tetragonal Ca2CuGa3Al4 [P-4m2] was studied in ML-r²SCAN, where its vt equals 3.11 km/s.
ZrTe2I5 [C2/m] was studied in ML-r2SCAN + spin-orbit coupling, where its VB spin-splitting coefficient α equals 0.0000 eV Å.